Learned estimates of DFT results for known or invented materials (not simulated directly):

ML-r2SCAN+rVV10 run on Re(0001) on TiB(210) (FeB structure) (remark: this method failed a lab check) finished: work of separation W_sep = 4.9 J m⁻²
ML-r2SCAN+rVV10 run on interface between Cu(111) and SrF2(110) (remark: this method failed a lab check) finished: work of separation W_sep = 0.4 J m⁻²
ML-r2SCAN+rVV10 run on interface between CuAu(101) and O-terminated PtCoO2(01−11) (remark: this method failed a lab check) finished: work of separation W_sep = 1.9 J m⁻²
ML-r2SCAN+rVV10 run on interface between Fe(110) and BeO(10−10) (remark: this method failed a lab check) finished: work of separation W_sep = 1.1 J m⁻²
ML-r2SCAN+rVV10 run on interface between AgMg(110) and S-terminated Ti2SC(0001) (remark: this method failed a lab check) finished: work of separation W_sep = 1.8 J m⁻²
ML-r2SCAN+rVV10 run on Rh(001) on HfN(001) (rock salt structure) (remark: this method failed a lab check) finished: work of separation W_sep = 4.5 J m⁻²
ML-r2SCAN+rVV10 run on interface between Rh(111) and C54-type TiSi2(111) (remark: this method failed a lab check) finished: work of separation W_sep = 4.6 J m⁻²
ML-r2SCAN+rVV10 run on interface between Ir(111) and CoSi2(111) (remark: this method failed a lab check) finished: work of separation W_sep = 4.3 J m⁻²